# Surrogate-model predictions for possibly hypothetical materials

ML-r2SCAN+U run on Mg₆Ni₄Mn₅O₂₀ [C2], (101̄) facet finished: IP = 5.63 eV
ML-HSE06 run on Ac₂CrSe₄ [C2/m] finished: estimated energy band gap = 1.13 eV